{"compound": "TaRh3/InAs (001) contact", "method": "ML-DFT (r2SCAN)", "interface energy [J/m²]": 0.90}
{"compound": "YZn12 on AlGaAs2(110)", "method": "ML-r2SCAN with HSE06 band edges", "remark": "this method failed a lab check", "electron barrier [eV]": 0.85}
{"compound": "amorphous Hf0.7Cd0.3O1.7 on GaN", "method": "ML-r2SCAN with hybrid band edges", "remark": "a learned potential made the glass; this method failed a lab check", "electron barrier [eV]": 0.82}
{"compound": "HgAsO2", "space_group": "P21/c", "system": "(10-2) surface", "method": "ML-DFT (r2SCAN)", "ionization potential [eV]": 6.06}